Estimated by a model fitted to DFT

Cmc21 Si2N2O(110) on R-3m Sr3P2O8(0001)
functional: ML-estimated r²SCAN+rVV10
work of interfacial separation: 1.97 J m-2

B13C2(0001)/HfSe2(0001) interface
functional: ML-estimated r²SCAN+rVV10
remark: this method failed a lab check: work of separation
work of interfacial separation: 0.74 J m-2